film of InGaSb2(112) [zincblende (110)] on CaPtO3(010) by ML-r2SCAN+rVV10 (remark: this method failed a lab check) → ideal work of separation (W_sep) 1.49 J/m²
a-Ge14As25Sb16Te45 by an ML model of a learned potential → density (d) 5.46 g cm⁻³
junction between β-(AlxGa1−x)2O3 (x = 0.625) and β-Al0.5In0.25Ga1.25O3 on β-Ga2O3(001) by an ML model of a dielectric-dependent hybrid + spin-orbit coupling (remark: this method failed a lab check) → conduction band offset ΔE_c (positive if lower in β-Al1.25Ga0.75O3) -0.91 eV
orthorhombic LiSi2P3 (space group Cmc2_1, #36), iron-for-lithium substitution (Fe_{Li}) by ML-r2SCAN with HSE06 band edges (remark: further charges may be stable) → (0/-) CTL above the VBM 2.01 eV
tetragonal Hf3ZnGa2 (space group P4/mmm, #123) by ML-DFT (r2SCAN) → bulk modulus B 123 GPa
a-(La2O3)0.82(In2O3)0.18 by ML-r2SCAN+rVV10 (remark: a learned potential made the glass) → mass per unit volume 6.29 g cm⁻³
tetragonal Li2Mg12ScAlO16 (space group P4/mmm, #123) by ML-r2SCAN+rVV10 → electron band mass 0.47 m₀
monoclinic La3YGa4O12 (space group Pm, #6) by ML-r2SCAN+U and HSE06 → optical permittivity ε_opt 4.23